# Values estimated by a neural network for possibly hypothetical materials

[ML-HSE06] (102)-oriented Si3As4 surface [I-42m], from the bulk band edges: electron affinity χ = 4.47 eV
[ML-HSE06] (100)-oriented YCsSe2 surface [C2/m], from the bulk band edges: electron affinity χ = 1.41 eV
[ML-r2SCAN] (001)-oriented Zn2RhF7 surface [P21/c], from the bulk band edges: electron affinity χ = 5.42 eV
[ML-r2SCAN+rVV10] (001)-oriented GeSi2S6 surface [I-42d], from the bulk band edges: electron affinity χ = 4.06 eV